Estimates, from a fitted model

Each compound, then its ML-estimated bandgap [electron-volts]
RbAg2PS4, 2.97
Li3GaP2 (lithium gallium phosphide), 2.23
Fe3BrO4, 2.01
La2Co2S2O3 (I4/mmm), 1.50
CaHgAs2O7, 3.55
Sc2.3In0.7AgTe5 (scandium indium silver telluride), 0.61
Rb2Mo8.97Er0.03S11 (rubidium molybdenum erbium sulfide) (R-3c, #167), 0.84
Ba2HfCu2S5 (barium hafnium copper sulfide), 1.62